Estimated by a model fitted to DFT

Compound	Symmetry	System	Method	Remark	Result
alpha-Al$_{2}$O$_{3}$	No. 167	$\mathrm{B_{Al}}$–$\mathrm{H_{i}}$ complex	ML-estimated HSE06	shallow levels aren't counted	(2+/+) charge transition level above the VBM 0.19 eV
ferroelectric orthorhombic HfO$_{2}$	-	$\mathrm{W_{Hf}}$–$\mathrm{H_{i}}$ complex	surrogate HSE06	shallow levels aren't counted	(+/0) charge transition level above the VBM 3.82 eV
beta-Ga$_{2}$O$_{3}$	No. 12	$\mathrm{Te_{O}}$–$\mathrm{O_{i}}$ complex	ML-HSE06	shallow levels aren't counted	(5+/4+) charge transition level above the VBM 0.48 eV
hexagonal GaN	-	$\mathrm{Ca_{Ga}}$–$\mathrm{Ga_{N}}$ complex	ML-predicted HSE06	shallow levels aren't counted	(0/-) charge transition level above the VBM 2.59 eV